# Estimates from a network trained on simulations for real and hypothetical materials

Compound, Method, Remark, ΔEf [eV per atom]
amorphous Al58Sb35Ti7 oxide, ML-r2SCAN meta-GGA, a learned potential made the glass, -2.61
amorphous Si76Sc24 oxynitride with 9% N, ML-r2SCAN meta-GGA, a learned potential made the glass, -2.88
amorphous Ga36Sb11Se53, ML-r²SCAN+D3, a learned potential made the glass, -0.50
non-crystalline Si12Ga11S54Te23, ML-r²SCAN+D3, a learned potential made the glass, -0.37
glassy Si0.61La0.35Y0.04OxNy (N/(N+O) = 0.27), ML-r2SCAN meta-GGA, a learned potential made the glass, -2.72
glassy Si0.81Y0.14Ta0.05OxNy (N/(N+O) = 0.26), ML-r2SCAN meta-GGA, a learned potential made the glass, -2.46
non-crystalline 58.7Al2O3-24.8Sc2O3-16.5SiO2 (mol%), ML-r2SCAN meta-GGA, a learned potential made the glass, -3.25
non-crystalline 31.6La2O3-52.6TiO2-15.8SiO2 (mol%), ML-r2SCAN meta-GGA, a learned potential made the glass, -3.35
amorphous Ga75Y25 oxide, ML-r2SCAN meta-GGA, a learned potential made the glass, -2.59
non-crystalline Al0.58Si0.28La0.14O1.406N0.156, ML-r2SCAN meta-GGA, a learned potential made the glass, -2.95
amorphous Ge40Ga16Se27Te17, ML-r²SCAN+D3, a learned potential made the glass, -0.14
amorphous Y49Si41La10 oxynitride with 28% N, ML-r2SCAN meta-GGA, a learned potential made the glass, -2.89
non-crystalline Sb9Si7Se84, ML-r²SCAN+D3, a learned potential made the glass, -0.06
non-crystalline Si0.93Al0.07O1.024N0.627, ML-r2SCAN meta-GGA, a learned potential made the glass, -2.11
non-crystalline Se23Sb15Te62, ML-r²SCAN+D3, a learned potential made the glass, 0.04
amorphous As12S34Se54, ML-r²SCAN+D3, a learned potential made the glass, 0.06
non-crystalline Ge0.67Y0.33O1.357N0.318, ML-r2SCAN meta-GGA, a learned potential made the glass, -2.30
amorphous Si38Ga16S46, ML-r²SCAN+D3, a learned potential made the glass, -0.39
amorphous Al45La30Si25 oxide, ML-r2SCAN meta-GGA, a learned potential made the glass, -3.29
amorphous Sb28Ge10Te62, ML-r²SCAN+D3, a learned potential made the glass, 0.01
non-crystalline Mg0.61Si0.29Sc0.1O0.67N0.447, ML-r2SCAN meta-GGA, a learned potential made the glass, -2.19
amorphous Al46Y37S10Ta7 oxide, ML-r2SCAN meta-GGA, a learned potential made the glass, -3.33
non-crystalline Sb7Ga70Te23, ML-r²SCAN+D3, a learned potential made the glass, -0.23
non-crystalline 53.8La2O3-46.2SiO2 (mol%), ML-r2SCAN meta-GGA, a learned potential made the glass, -3.47
amorphous As32Se11Te57, ML-r²SCAN+D3, a learned potential made the glass, 0.10
non-crystalline 28.1Al2O3-51.9SiO2-20Sc2O3 (mol%), ML-r2SCAN meta-GGA, a learned potential made the glass, -3.19
non-crystalline 60.2SiO2-13.6La2O3-26.1SrO (mol%), ML-r2SCAN meta-GGA, a learned potential made the glass, -3.25
amorphous Si21S79, ML-r²SCAN+D3, a learned potential made the glass, -0.38
non-crystalline 26.6Al2O3-40.5SrO-32.9MgO (mol%), ML-r2SCAN meta-GGA, a learned potential made the glass, -3.07
non-crystalline Se20Ge14Te66, ML-r²SCAN+D3, a learned potential made the glass, 0.05
amorphous As85Al15 oxide, ML-r2SCAN meta-GGA, a learned potential made the glass, -2.00
non-crystalline As26Ge12Ga17S45, ML-r²SCAN+D3, a learned potential made the glass, -0.30